Values estimated by a neural network for real and hypothetical materials (not simulated directly).

Calculations on F-43m InP(100) on F-43m GaN(110) with ML-r²SCAN+rVV10 with HSE06 band edges yield a barrier height for holes going from InP to GaN of 1.03 eV. Calculations on amorphous La<sub>0.64</sub>Si<sub>0.36</sub>O<sub>1.14</sub>N<sub>0.36</sub> with an ML model of a learned potential yield a volumetric mass density of 5.28 g/cm^3. With ML-r²SCAN, quasi-harmonic to first order, we obtain for orthorhombic MnTiO<sub>4</sub> [Cmmm, orthorhombic] a r2SCAN-calculated average linear thermal expansivity at room temperature of 5.7 ppm/K. Calculations on K(110) on a thortveitite-type Y<sub>2</sub>Si<sub>2</sub>O<sub>7</sub>(110) substrate with ML-r²SCAN+rVV10 with HSE06 band edges yield a Schottky barrier Φ<sub>n</sub> of 1.23 eV. Calculations on amorphous C–H (50 at.% C and 50 at.% H, 2.086 g/cm3) with ML-r²SCAN+rVV10 (remark: a learned potential made the glass) yield a formation energy per atom of 0.16 eV/atom. With ML-DFT (r2SCAN), we obtain for the (10-10) surface of BaCaRu3O8 [P63mc] (from the bulk band edges) an ionization potential (IP) of 4.25 eV. Calculations on orthorhombic SrTh<sub>2</sub>N<sub>3</sub>F [Cmcm, orthorhombic] with ML-r²SCAN+rVV10 yield a predicted band gap of 1.47 eV. Calculations on tetragonal Ti<sub>2</sub>FeIr<sub>2</sub>CuZn<sub>2</sub> [P-4m2, tetragonal] with ML-DFT (r2SCAN) yield a formation energy from the elements of -0.47 eV/atom. Calculations on monoclinic Ba<sub>8</sub>Ga<sub>3</sub>Cu<sub>4</sub>Pt<sub>9</sub> [P2<sub>1</sub>/m, monoclinic] with ML-DFT (r2SCAN) yield a formation energy from the elements of -0.70 eV/atom. With ML-hybrid DFT (HSE06), we obtain for triclinic TlSnF<sub>4</sub> [P-1, triclinic] a predicted band gap of 4.18 eV. With ML-hybrid DFT (HSE06), we obtain for the Fe<sub>Sn</sub> defect in monoclinic Cu<sub>2</sub>CdSnSe<sub>3</sub>S [Cm, monoclinic] (remark: further charges may be stable) a (+/0) level relative to the valence band maximum of 0.01 eV. Calculations on triclinic Y<sub>2</sub>Mg<sub>8</sub>Ge<sub>3</sub>Sb<sub>2</sub>Pd<sub>4</sub> [P1, triclinic] with ML-DFT (r2SCAN) yield a plasma energy ħω_p of 2.28 eV. With an ML model of the study of adsorption in HSE06+D4 (starting from r²SCAN+rVV10's structures), we obtain for the (1 0 0) tetragonal cadmium indium telluride surface [I-4, tetragonal] a HSE06+D4 adsorption energy of oxygen of 1.76 eV. With ML-r²SCAN+rVV10 with HSE06 band edges, we obtain for AgMg(110) on a delafossite-type CuAlO<sub>2</sub>(01−12) substrate a Schottky barrier Φ<sub>n</sub> of 1.36 eV. With ML-DFT (r2SCAN), we obtain for Lu5Si3 on Ge(110) an interfacial energy of -0.24 J m-2. Calculations on a CoIn/amorphous Al<sub>2</sub>O<sub>3</sub> gate stack, with 4.5 O/nm² at the interface with ML-DFT (r2SCAN) (remark: a learned potential made the glass; this method failed a lab check) yield an effective metal work function of 4.86 eV. Calculations on a Sb(01-12) contact to ML MoSSe (S side down) with ML-r²SCAN+rVV10 with HSE06 band edges (remark: this method failed a lab check) yield a Schottky barrier Φ<sub>n</sub> of 0.24 eV. Calculations on orthorhombic RbSnF<sub>3</sub> [Pnma, orthorhombic] with ML-DFT (r2SCAN) yield a predicted band gap of 4.04 eV. With ML-r²SCAN+rVV10 with HSE06 band edges, we obtain for Al<sub>3</sub>Sc(111) on a scheelite-type SrMoO<sub>4</sub>(112) substrate a Schottky barrier Φ<sub>n</sub> of 0.67 eV. Calculations on the H<sub>i</sub> defect in tetragonal AgCuAl<sub>2</sub>Te<sub>4</sub> [I-42m, tetragonal] (in the growth that favours it most) with ML-r²SCAN+rVV10 with HSE06 band edges (remark: further charges may be stable) yield a formation energy (E<sub>F</sub> = E<sub>g</sub>/2) of 1.43 eV. Calculations on monoclinic Ra<sub>2</sub>Fe<sub>2</sub>Ti<sub>4</sub>O<sub>13</sub> [C2/m, monoclinic] with ML-r²SCAN+U yield a G of 63 GPa. Calculations on PtP<sub>2</sub>(100)/TeO<sub>2</sub>(100) with ML-r²SCAN+rVV10 with HSE06 band edges yield a barrier height for holes going from PtP<sub>2</sub> to TeO<sub>2</sub> of 1.64 eV. Calculations on monoclinic CuHgAsS<sub>3</sub> [Cc, monoclinic] with ML-DFT (r2SCAN) yield a low-frequency dielectric constant of 18.7. Calculations on amorphous B<sub>2</sub>O<sub>3</sub>-GeO<sub>2</sub>-SiO<sub>2</sub> (32.5 mol% B<sub>2</sub>O<sub>3</sub> and 26.5 mol% SiO<sub>2</sub>, balance GeO<sub>2</sub>) with ML-r²SCAN with HSE06's shift (remark: a learned potential made the glass; this method failed a lab check) yield a predicted Tauc gap energy E<sub>T</sub> of 6.13 eV. With ML-DFT (r2SCAN), we obtain for a crystalline AlNb/amorphous ZrO<sub>2</sub> gate stack (remark: a learned potential made the glass) a rigid work of separation of 2.80 J m-2. Calculations on amorphous Si<sub>0.78</sub>Ge<sub>0.22</sub>O<sub>1.02</sub>N<sub>0.65</sub> with ML-r²SCAN with HSE06's shift (remark: a learned potential made the glass; this method failed a lab check) yield a predicted Tauc gap energy E<sub>T</sub> of 4.52 eV. Calculations on tetragonal ordered Zr<sub>0.25</sub>Ti<sub>0.75</sub>Ge<sub>2</sub>N<sub>3</sub> [P4<sub>2</sub>/mcm, tetragonal] with ML-r²SCAN, quasi-harmonic to first order yield a r2SCAN-calculated average linear thermal expansivity at room temperature of 7.4 ppm/K. With ML-r²SCAN with hybrid band edges, we obtain for a GaN channel with an amorphous Ti<sub>0.9</sub>Ca<sub>0.1</sub>O<sub>1.38</sub>N<sub>0.35</sub> dielectric (remark: a learned potential made the glass; this method failed a lab check) a barrier height for electrons going from GaN to Ti<sub>0.9</sub>Ca<sub>0.1</sub>O<sub>1.38</sub>N<sub>0.35</sub> of 0.34 eV. Calculations on Hf2Ga on AlP(110) with ML-DFT (r2SCAN) yield an interfacial energy of 0.41 J m-2. With ML-DFT (r2SCAN), we obtain for a crystalline W<sub>3</sub>Pt/amorphous ZrO<sub>2</sub> gate stack (remark: a learned potential made the glass; this method failed a lab check) an effective metal work function of 4.16 eV. Calculations on amorphous Ge<sub>40</sub>Te<sub>38</sub>Se<sub>18</sub>As<sub>4</sub> with ML-r²SCAN with HSE06's shift (remark: a learned potential made the glass; this method failed a lab check) yield a predicted Tauc gap energy E<sub>T</sub> of 0.58 eV. Calculations on S on C's site in ScCS3 [Pnma] with ML-r²SCAN+rVV10 with HSE06 band edges (remark: further charges may be stable) yield a (+/0) level relative to the valence band maximum of 0.72 eV.